To the reader: each result here is what a machine-learned model estimates the named functional would give, not a calculation or measurement. Some random noise has been added.

Modelling diamond cubic Si (Fd-3m) containing an interstitial palladium atom attached to the Ga2V complex with ML-estimated DFT-HSE06, one finds that the interstitial detachment energy (cost of moving the added interstitial far from the cluster, all species neutral) is 2.8 eV.
System: a single tungsten interstitial held at the Ge3V cluster in diamond cubic Si; functional: ML-estimated DFT-HSE06; attachment energy (one extra neutral interstitial joining a neutral cluster, positive if bound): 3.09 eV.
Modelling the titanium–hafnium complex (Ti_i–Hf_Si) in diamond cubic Si with ML-estimated DFT-HSE06, one finds that the E_b (energy released on pairing) for neutral pair from neutral constituents is 0.9 eV.
Note that the ML-estimated DFT-HSE06 complex binding energy (neutral defects, > 0 is attractive) for the F–Ni complex (F(Si)–Ni(i)) in Si-I is 2.5 eV.
With exchange and correlation described by ML-estimated DFT-HSE06, the binding energy E_b for neutral pair from neutral constituents (> 0 is attractive) for a Zn–O defect pair (Zn_Si–O_Si) in diamond cubic elemental silicon (Fd-3m, No. 227) is about 2.1 eV.
For the Au-N pair (Au_Ge–N_i) in germanium, the ML-estimated DFT-HSE06 binding energy (positive if they attract) (between neutral defects) is 0.89 eV.
ML-estimated DFT-HSE06 predicts the binding energy of the complex (positive means attraction) for neutral pair from neutral constituents for the (Br_Si + N_Si) complex in silicon-I to be 3.31 eV.
